Properties predicted by machine learning for real and hypothetical materials

NaLi3S2 in P-3m1 by ML-r²SCAN+rVV10 => predicted electronic band gap 3.94 eV
VCuGe in Ima2 by ML-r2SCAN => plasma frequency 1.33 eV
In2TeS5 in Pnma, (101) surface by ML-r2SCAN => ionization energy 5.75 eV
Ni2SnP in Pnma by ML-r2SCAN => predicted electronic band gap 0.00 eV